Machine-learned estimates follow: all values approximate what the named method would give, and none is a calculation or measurement. Some random noise has been added.

With ML-HSE06 hybrid DFT, the trap binding energy (last interstitial only, all species neutral, positive if trapped) for diamond cubic Si containing a single zirconium interstitial attached to the vacancy-centred Ga2V cluster is 2.51 eV.
For the Li-Be pair (Li_Si–Be_Si) in zinc-blende Si₀.₅Ge₀.₅ (alloy with ordered site occupancy), ML-HSE06 hybrid DFT gives the E_b (neutral defects, isolated defects minus complex) as about 0.52 eV.
Modelling the Mg<sub>Si</sub>–Mo<sub>i</sub> center in elemental silicon with ML-HSE06 hybrid DFT, one finds that the binding energy (positive if they attract) (between neutral defects) is about 2.2 eV.
The ML-r2SCAN+rVV10 interfacial work of separation for Mo(110)/LaAlO₃(10-10) (rhombohedral perovskite structure) with hydrogen at a coverage of 0.95 ML between film and substrate (remark: this method failed a lab check: a work of adhesion's change between two substrates) is 1.11 J/m^2.
Estimated interfacial dopant segregation energy for an interstitial lithium atom sitting between the Cr₃Si (A15) film and the Si(001) surface (remark: an idealized interface) (ML-r2SCAN meta-GGA): -0.68 eV.
